Estimates, from a fitted model

# ML-estimated fundamental band gap [eV]; ML-estimated Young's modulus E [gigapascals]; ML-estimated bulk modulus [GPa]; ML-estimated θ_D [K]; ML-estimated ΔH_f [eV/at.]
Ba3 Gd2 P4 Se16 is 2.28 36.3 30 183 -1.17
K2AgBi0.25Sb0.75Br6 is 2.18 19.8 20 143 -1.16
KTiAs0.8P0.2O5 is 3.24 116 77 462 -2.47
BaSb0.8Au0.2S2F (P-1) is 1.89 41.0 34 201 -1.88
Na3Al0.75Ga0.25H6 is 4.09 42.4 26 464 -0.23
Rb1.98K0.02ZnO2 is 3.63 41.7 43 231 -1.56
As1 Li1 Mg4 P2 is 1.76 91 52 457 -0.85
Cl6 Na1 Rb2 Sb1 is 3.06 22.1 17 183 -1.69
As2 Bi1 O8 Tb1 is 3.71 125 120 369 -2.04
Bi1 O6 Sr2 Ta1 is 3.02 140 120 337 -2.75
As3 La1 Mo6 Pt3 S11 is 0.77 118 110 296 -0.84
Cu1 O1 S1 Sb1 is 1.48 82 69 299 -0.74
Cd2 Hg6 In5 K1 Te16 is 0.96 31.5 25 133 -0.36
Ni1 O4 P2 (P4/ncc) is 3.66 84 63 436 -1.89
CsPbCO3F0.96S0.04 is 4.05 38.6 33 207 -1.87
Ag1 P1 Se2 is 1.89 37.6 38 179 -0.14
Cd0.3Zn2.7MoN4 is 2.36 162 140 455 -0.31
Pr3SeO6Cl3 is 4.09 82 78 305 -2.76
F3Fe0.1Sc0.9 is 5.29 104 67 468 -4.05
P0.02As1.98O3 is 3.94 32.9 18 244 -1.37
Ge0.36TePb0.64 is 0.43 46.6 35 166 -0.31
Te4 Y2 Zn1 is 0.97 49.5 43 194 -1.31
CuIr0.25Ti0.75F6 is 2.66 43.0 18 279 -2.63
In1.98Cu0.02Se2.9 is 1.63 36.6 31 180 -0.62
FeLiSe0.66S1.34 is 0.97 40.5 40 269 -0.88
Cu0.52Zn0.48Cr2S4 is 1.38 105 90 366 -0.87
Ba6 S8 Sn1 (Fm-3m) is 2.75 58 43 228 -2.07
Gd2Se0.39S0.61O2 is 3.88 150 110 350 -3.55
Dy3Al0.5Si0.9Ge0.1S7 is 2.61 90 75 308 -1.86
CaFeBi4B3O13 is 2.42 96 90 334 -2.03
Cu3 Dy1 K2 Te4 is 1.18 40.6 31 179 -0.86
GaAs0.49P0.51 is 2.00 124 80 386 -0.46